Estimates, from a fitted model

A: AlTeAu has an ML-estimated characteristic Debye temperature of 190 K.